Rough figures, taken from calculations and perturbed at random

* 4H-carborundum, V_Si-Mg_Si pair: approximate HSE06 (remark: Mg_Si–v_Si(-1) can rearrange into a lower defect; the host may rearrange around Mg_Si–v_Si(-1); Mg_Si–v_Si(-2) can rearrange into a lower defect; Mg_Si–v_Si can rearrange into a lower defect) (-/2-) double acceptor level above the valence band 1.48 eV
* alpha-quartz silicon dioxide in P3221, C_O-As_Si pair: approximate HSE06 (remark: As_Si–C_O can rearrange into a lower defect) acceptor ionization energy (0/-) 5.56 eV